Machine-learning estimates, not calculations

We ran ML-HSE06 on As on Ga's site next to P on As's site in zinc-blende GaAs in F-43m and found that its pair binding energy (As_Ga(+1) + P_As(0) → As_Ga–P_As(+1)) is 0.12 eV.

When the Cu_i defect and Ga at an interstitial site side by side in monoclinic Ga2O3 is calculated with ML-predicted HSE06, the binding energy (attraction positive) for Cu_i(-1) + Ga_i(+1) → Cu_i–Ga_i(0) is 1.17 eV.

We ran ML-HSE06 on Li substituting for Ga and a single As atom replacing Zn on neighbouring sites in InGaZnO4 in P2/m (an ordered alloy) and found that its neutral binding energy is 4.56 eV.

We ran ML-HSE06 on Cl on As's site next to a vacancy of Ga in CuAu-I ordered InGaAs2 in P-4m2 (an ordered alloy) and found that its binding energy (positive if they attract) (between neutral defects) is 3.02 eV.

We ran ML-estimated HSE06 on a single Mn interstitial as a nearest neighbour of Be at a site normally held by C in diamond and found that its reaction energy gain for Be_C(-2) + Mn_i(+1) → Be_C–Mn_i(-1) is 3.71 eV.

When the I_O-Mg_Sc complex in bixbyite Sc2O3 is calculated with ML-HSE06, the binding energy for I_O(-1) + Mg_Sc(-1) → I_O–Mg_Sc(-2) is 0.5 eV.

We ran surrogate HSE06 on Be substituting for C as a nearest neighbour of the H interstitial in 3C-SiC in F-43m and found that its binding energy (positive if they attract) (Fermi level at the conduction band's bottom) is 1.58 eV.

When a complex of Re at a Ti site and interstitial H in antiferrodistortive SrTiO3 is calculated with ML-estimated HSE06, the pair binding energy for a Fermi level at the conduction band's bottom is 0.15 eV.

We ran ML-predicted HSE06 on substitutional Cu on the Zn site and the Sn_Zn substitutional defect on neighbouring sites in zinc-blende ZnS and found that its charge-neutral pair binding energy is 1.57 eV.

We ran estimated HSE06 on a nearest-neighbor pair of the O vacancy and substitutional Ta on the Ge sublattice in argutite (GeO2) and found that its binding energy (positive if they attract) (Ta_Ge(+1) + v_O(0) + e⁻ → Ta_Ge–v_O(0)) is 0.16 eV.

When a Ta_In substitution next to a chlorine interstitial in bixbyite In2O3 is calculated with estimated HSE06, the binding energy of the complex formed via Ta_In(+2) + Cl_i(+1) → Ta_In–Cl_i(+3) is -0.58 eV.

When a complex of a beryllium atom occupying a cerium site and scandium in place of one cerium atom in fluorite CeO2 is calculated with ML-estimated HSE06, the binding energy (positive if they attract) (Be_Ce(+1) + Sc_Ce(0) → Be_Ce–Sc_Ce(+1)) is 1.04 eV.

When N substituting for O paired with a missing Hf atom in polar orthorhombic HfO2 is calculated with ML-predicted HSE06, the binding energy of the neutral pair is 4.45 eV.

When a nearest-neighbor pair of an extra, interstitial nitrogen atom and silicon on the aluminum site in sapphire (Al2O3) is calculated with surrogate HSE06, the binding energy for E_F pinned at mid-gap is 0.87 eV.

When the Te_N-Cl_i complex in wurtzite AlN in P63mc is calculated with ML-predicted HSE06, the neutral binding energy is 3.06 eV.

We ran estimated HSE06 on Al on Cd's site next to interstitial H in zinc-blende CdTe in F-43m and found that its energy gain upon Al_Cd(+1) + H_i(-1) → Al_Cd–H_i(0) is 0.77 eV.

We ran estimated HSE06 on the Y_La-Zn_La pair in hexagonal La2O3 and found that its binding energy (positive if they attract) (Y_La(0) + Zn_La(-3) → Y_La–Zn_La(-3)) is 0.19 eV.

When a single P atom replacing Ga with Al substituting for Ga as its nearest neighbour in wurtzite GaN is calculated with ML-HSE06, the binding energy (positive if they attract) (Fermi level at the conduction band's bottom) is 0.1 eV.

We ran surrogate HSE06 on a complex of a Sn_In substitution and substitutional Zr on the In sublattice in cubic InP in F-43m and found that its binding energy at E_F = the valence band's top is -0.28 eV.

We ran estimated HSE06 on one Hf atom in place of a host Si atom as a nearest neighbour of the Ba-on-Si substitution in alpha-quartz SiO2 in P3221 and found that its binding energy of the pair in charge state -2 is 0.23 eV.

We ran surrogate HSE06 on the Cl_N substitutional defect and a single Se atom replacing N side by side in BN in F-43m and found that its binding energy with pair and constituents neutral is 0.64 eV.

When a nearest-neighbor pair of a Ta_Mo substitution and arsenic at a molybdenum site in bulk 2H-MoS2 is calculated with ML-predicted HSE06, the reaction energy gain for As_Mo(0) + Ta_Mo(-1) → As_Mo–Ta_Mo(-1) is 0.04 eV.

When Pd occupying one Si site as a nearest neighbour of the Fe interstitial in diamond cubic Si in Fd-3m is calculated with estimated HSE06, the neutral binding energy is 0.98 eV.

We ran estimated HSE06 on the nearest-neighbour pair of a single C atom replacing Si and the Mn interstitial in zinc-blende SiGe (an ordered alloy) and found that its complex binding energy, C_Si(0) + Mn_i(+2) → C_Si–Mn_i(+2) is 0.25 eV.

We ran ML-estimated HSE06 on the Li interstitial in the first coordination shell of Si on the Zr sublattice in monoclinic ZrO2 and found that its energy gain upon Si_Zr(0) + Li_i(+1) → Si_Zr–Li_i(+1) is 0.8 eV.

We ran ML-predicted HSE06 on the Ga-on-Zr substitution adjacent to Y on the Zr sublattice in ZrSiO4 in I41/amd and found that its binding energy (attraction positive) for Ga_Zr(+1) + Y_Zr(0) → Ga_Zr–Y_Zr(+1) is 0.68 eV.

When a Cd atom occupying a Sn site paired with interstitial N in rutile SnO2 is calculated with estimated HSE06, the E_B (neutral) is 3.77 eV.

When the Ca_Zn-Na_Zn complex in wurtzite ZnO is calculated with surrogate HSE06, the fixed-charge binding energy (q = 0) is 0.08 eV.

When substitutional Zr on the Ti site as a nearest neighbour of one K atom in place of a host Ti atom in anatase TiO2 in I41/amd is calculated with estimated HSE06, the binding energy with pair and constituents neutral is 0 eV.

When a N atom occupying a S site paired with substitutional Se on the S sublattice in 2H-WS2 in P63/mmc is calculated with ML-estimated HSE06, the binding energy for E_F pinned at the conduction band's bottom is 0.04 eV.

We ran ML-estimated HSE06 on the nearest-neighbour configuration of a single Na atom replacing Be and substitutional Ga on the Be site in wurtzite BeO in P63mc and found that its binding energy (attraction positive) for Ga_Be(-3) + Na_Be(-1) → Ga_Be–Na_Be(-4) is -1.48 eV.

When substitutional C on the Se site and Zn occupying one W site side by side in bulk 2H-WSe2 is calculated with ML-HSE06, the neutral binding energy is 0.64 eV.